Estimates for ideal, clean interfaces

At the estimated r2SCAN+rVV10 level, Pm-3m PdCu3(110) on F-43m GaP(110) (remark: this method failed a lab check: work of separation) shows a work of separation per unit area of 2.22 J/m2.
At the estimated r2SCAN+rVV10 level, P6/mmm HfB2(0001) on Fm-3m Na2Se(110) (remark: this method failed a lab check: work of separation) shows a work of separation per unit area of 1.5 J/m2.
At the estimated r2SCAN+rVV10 level, LaTe (100) grown on Pm (0001) shows a work of separation per unit area of 1.36 J/m2.
At the estimated r2SCAN+rVV10 level, Fe (110) in contact with orthorhombic perovskite-type LaGaO3 (010) (remark: this method failed a lab check: a work of adhesion's change between two substrates) shows an interface separation energy of 2.29 J/m2.
At the estimated r2SCAN+rVV10 level, WB (001) grown on IrO2 (110) shows a work of separation per unit area of 2.83 J/m2.
At the estimated r2SCAN+rVV10 level, Pd (111) in contact with FeB-type ZrSi (210) (remark: this method has passed no lab check, and failed one on pairs that react) shows an interface separation energy of 3.96 J/m2.
According to estimated r2SCAN+rVV10, Hf (0001) grown on AlB2 (10-11) has a work of separation per unit area of 4.46 J/m2.
According to estimated r2SCAN+rVV10, Zr2Ni (110) grown on TiAl (001) has a work of separation per unit area of 3.69 J/m2.
According to estimated r2SCAN+rVV10, HfSi (210) grown on Cu3Au (100) has a work of separation per unit area of 3.41 J/m2.
At the estimated r2SCAN+rVV10 level, Ca (111) in contact with zabuyelite-type Li2CO3 (001) (remark: this method failed a lab check: a work of adhesion's change between two substrates) shows an interface separation energy of 0.49 J/m2.
According to estimated r2SCAN+rVV10, PtGe2 (010) grown on hexagonal La (0001) has a work of separation per unit area of 2.64 J/m2.
At the estimated r2SCAN+rVV10 level, LaZn5 (0001) grown on NbIr3 (110) shows a work of separation per unit area of 4.24 J/m2.
At the estimated r2SCAN+rVV10 level, Fd-3m LaNi2(100) on Pm-3m ScPt3(100) shows a work of separation per unit area of 3.66 J/m2.
At the estimated r2SCAN+rVV10 level, BaAg5 (10-10) grown on TbZn (110) shows a work of separation per unit area of 1.89 J/m2.
At the estimated r2SCAN+rVV10 level, TiGe2 (010) grown on ZnV2O6 (10-1) (remark: this method failed a lab check: work of separation) shows a work of separation per unit area of 1.13 J/m2.
According to estimated r2SCAN+rVV10, SrHg (110) grown on trigonal La2O3 (01-11) (remark: this method failed a lab check: work of separation) has a work of separation per unit area of 0.72 J/m2.
According to estimated r2SCAN+rVV10, Ru2Si (001) grown on La2O2Te (102) (remark: this method failed a lab check: work of separation) has a work of separation per unit area of 1.2 J/m2.
At the estimated r2SCAN+rVV10 level, P-421c Pd4S(001) on Pca21 ZrO2(100) (remark: this method failed a lab check: work of separation) shows a work of separation per unit area of 1.43 J/m2.
According to estimated r2SCAN+rVV10, RbAlF4 (001) grown on BiGaO3 (100) has a work of separation per unit area of 0.36 J/m2.
At the estimated r2SCAN+rVV10 level, Hf (10-10) grown on Na2PtO2 (001) (remark: this method failed a lab check: work of separation) shows a work of separation per unit area of 1.45 J/m2.
According to estimated r2SCAN+rVV10, RuAl (110) in contact with tugarinovite-type MoO2 (−101) (remark: this method has passed no lab check, and failed one on pairs that react) has an interface separation energy of 1.92 J/m2.
According to estimated r2SCAN+rVV10, Sr3Ti2O7 (001) grown on AlSb (100) has a work of separation per unit area of 1.11 J/m2.
According to estimated r2SCAN+rVV10, tetragonal BaTiO3 (110) grown on Si (110) has a work of separation per unit area of 1.95 J/m2.
According to estimated r2SCAN+rVV10, AlB2 (10-12) grown on Au (100) has a work of separation per unit area of 2.65 J/m2.
At the estimated r2SCAN+rVV10 level, ferroelectric orthorhombic HfO2 (100) grown on ZnSiN2 (010) shows a work of separation per unit area of 3.13 J/m2.
According to estimated r2SCAN+rVV10, YB4 (100) grown on ZnSe (111)B (remark: this method failed a lab check: work of separation) has a work of separation per unit area of 1.4 J/m2.
At the estimated r2SCAN+rVV10 level, Cu2CdGeTe4 (103) grown on NaRhO2 (0001) shows a work of separation per unit area of 0.85 J/m2.
At the estimated r2SCAN+rVV10 level, Ba2ZnN2 (101) grown on Ag2GeS3 (100) shows a work of separation per unit area of 0.96 J/m2.
At the estimated r2SCAN+rVV10 level, Er (0001) grown on AuSn (0001) shows a work of separation per unit area of 3.27 J/m2.
At the estimated r2SCAN+rVV10 level, Fd-3m ZrW2(110) on Fd-3m PrPt2(110) shows a work of separation per unit area of 4.99 J/m2.
According to estimated r2SCAN+rVV10, PrOBr (001) grown on SrTiO3 (100) has a work of separation per unit area of 0.4 J/m2.
At the estimated r2SCAN+rVV10 level, Cmcm ScSi(111) on R-3c Ti2O3(01-12) shows a work of separation per unit area of 1.73 J/m2.